Ti2PtAl (P4/mmm) was studied in ML-r2SCAN, where its predicted band gap equals 0.00 eV.

Within ML-r²SCAN+rVV10, the LaScO3(100)–NiAl(110) interface (remark: this method failed a lab check) is found to have a W_sep of 1.43 J m-2.

Within ML-r2SCAN, an AlZr electrode on a-Al2O3, with 7 O/nm² at the interface (remark: a learned potential made the glass; this method failed a lab check) is found to have an eWF of 3.65 eV.

AuSn/SiGe(001) was studied in ML-r2SCAN, where its γ_int equals 0.69 J m-2.

Within ML-r²SCAN, with HSE06's ε∞, Lu2IrSnO6 (Pna21) is found to have a static dielectric constant of 16.5.

Within ML-r²SCAN+rVV10, the antiperovskite K3OI(100)/tetragonal Ba2OTe(001) interface (remark: this method failed a lab check) is found to have a W_sep of 0.56 J m-2.

Ba5As3 (P63/mcm) was studied in ML-r2SCAN, where its formation enthalpy equals -1.27 eV per atom.

Within ML-r2SCAN, Cs3Co(CN)6 (P21/c) is found to have a predicted band gap of 4.99 eV.

Within ML-r2SCAN, the (10-10) face of sodium orthotantalate (P63) is found to have an IP of 4.89 eV.

Within ML-r²SCAN+rVV10 with HSE06 band edges, interstitial Sn in SnTe2 (I-42d) (in the growth that favours it most) (remark: further charges may be stable) is found to have a formation energy (EF = Eg/2) of 1.15 eV.

LiCaSn (P-6m2) was studied in ML-r2SCAN, where its bulk resistivity at room temperature equals 53 μΩ-cm.

Within ML-r2SCAN, La2Cd5As3PtRh4 (Amm2) is found to have a predicted band gap of 0.00 eV.

V2WCr (Immm) was studied in ML-r2SCAN, where its formation enthalpy equals 0.03 eV per atom.

Within ML-HSE06 + spin-orbit coupling, In0.1875Ga0.8125As0.6875Sb0.3125/In0.125Al0.875As0.125Sb0.875, coherently strained to (001)-oriented InAs (remark: this method failed a lab check) is found to have a valence band step from In0.125Al0.875As0.125Sb0.875 to In0.1875Ga0.8125As0.6875Sb0.3125 of 0.22 eV.

Sr4Ca12SiGe7 (P3m1) was studied in ML-r2SCAN, where its bulk modulus equals 35.4 GPa.

Within ML-r²SCAN+rVV10 with HSE06 band edges, the cubic Xe(110)/rhombohedral TlErS2(0001) interface (remark: 4f levels left out) is found to have a valence band step from TlErS2 to Xe of -4.06 eV.

Within ML-r²SCAN+rVV10, La7SeI12 (R-3) is found to have a modulus of rigidity (G) of 11.5 GPa.

Within ML-r²SCAN+rVV10, P41212 Ti5Si4(100) on P63mc BeO(11-20) (remark: this method failed a lab check) is found to have a W_sep of 1.07 J m-2.

K3Ge3N5 (P-1) was studied in ML-HSE06, where its formation enthalpy equals -0.17 eV per atom.

Within ML-r2SCAN, RbLiO2 (P21/c) is found to have a mean linear CTE at 300 K of 27.8 ppm/°C.

PbNiHfTe3 (P21/m) was studied in ML-r2SCAN, where its bulk modulus equals 29.5 GPa.

Y3Ti2N4 (P3m1) was studied in ML-r²SCAN, quasi-harmonic to first order, where its average linear CTE at 300 K (r2SCAN) equals 7.2 ppm/°C.

Within ML-r²SCAN+D3, amorphous Sb46Ga7Se24Zn23 (remark: a learned potential made the glass) is found to have a predicted E_gap (excl. tail states) of 1.32 eV.

Within ML-r²SCAN with hybrid band edges, the Si3Ge/a-In0.8Zr0.2Se1.6 interface (remark: a learned potential made the glass; this method failed a lab check) is found to have a conduction band offset (In0.8Zr0.2Se1.6 minus Si3Ge) of 0.64 eV.